- Pr2MgNiO6 (space group R-3, rhombohedral): ML-r2SCAN effective hole mass 2.4 m0
- Hf2Ta2Cu3Pt7 (space group R3, rhombohedral): ML-r2SCAN K_0 226 GPa
- Ag3LiS2 (space group R-3m, rhombohedral): ML-r2SCAN+rVV10 effective hole mass 0.8 m0
- Ta7Si (space group Pmmm), (012) surface: ML-r2SCAN specific surface energy 2.6 J m-2
- K2Co3Ti2O8(CO3) (space group P63/m, hexagonal): ML-r2SCAN+U (remark: without LO-TO splitting) top zone-centre optical mode 1659 cm^-1
- Ca3Sb (space group C2/c, monoclinic): ML-r2SCAN (remark: without LO-TO splitting) top zone-centre optical mode 199 cm^-1
- Rb3VSe3S (space group R3m, rhombohedral): ML-r2SCAN and r2SCAN+rVV10 clamped-ion dielectric permittivity ε(∞) 4.0
- Sr4Hg3Bi (space group I4/mmm): ML-r2SCAN K_0 32 GPa
- Cs2Sr3Nb2Re2O13 (space group P21): ML-r2SCAN predicted energy gap 0.4 eV
- Li5ZrTa3SO15 (space group P63/mmc, hexagonal): ML-HSEsol predicted energy gap 4.3 eV
- LiTaTcO3F7 (space group R3, rhombohedral), (0001) surface plane, from the bulk band edges: ML-HSE06 ionization potential 10.9 eV
- SnO2 (110)/InN (11-20) heterostructure: ML-r2SCAN+rVV10 with HSE06 band edges valence band step from InN to SnO2 -1.8 eV
- LuSc3O6 (space group P31c, trigonal): ML-r2SCAN electron band mass 1.8 m0
- MgSi3O7 (space group C2, monoclinic), palladium substituting for oxygen: an ML model of the study of a defect (r2SCAN, against HSE06's band edges) (remark: further charges may be stable) ΔH_f of the defect at E_F = E_VBM + E_g/2 in its most favorable growth limit 3.1 eV
- Sr3Hf on amorphous HfSiO4: ML-r2SCAN (remark: a learned potential made the glass) work of separation W_sep without relaxation 2.7 J m-2
- Sc3TiTe4 (space group Pmn21): ML-HSE06 predicted energy gap 0.0 eV